# Machine-learning estimates

orthorhombic Pr₅NiMg₂ [Pbam] by ML-r2SCAN => R(550 nm) 58 %
monoclinic Pd₉Sn₂Sb [C2/m] by ML-r2SCAN => R(550 nm) 60 %
tetragonal ErCu₂Sn [I4₁md] by ML-r2SCAN => R(550 nm) 53 %
orthorhombic Sr₃Zn₁₂Cu₄Ge₄W [Pmn2₁] by ML-r2SCAN => R(550 nm) 57 %
tetragonal Ta₅MnNb₃Ru₄ [P4₂/mnm] by ML-r2SCAN => R(550 nm) 60 %
tetragonal Ca₃Ti₂Mn₄In₃ [P4₂/mmc] by ML-r2SCAN => R(550 nm) 52 %
ScRh2Sn3 [Cmcm] by ML-r2SCAN => R(550 nm) 50 %
tetragonal Ni₁₂Ga₃As [P4/mmm] by ML-r2SCAN => R(550 nm) 67 %
hexagonal TiTe [P-6m2] by ML-r2SCAN => R(550 nm) 44 %
RhIrP [F-43m] by ML-r2SCAN => R(550 nm) 49 %
Nd2Rh3Al9 [Cmcm] by ML-r2SCAN => R(550 nm) 51 %
orthorhombic SrMg₅Ag₂ [Immm] by ML-r2SCAN => R(550 nm) 77 %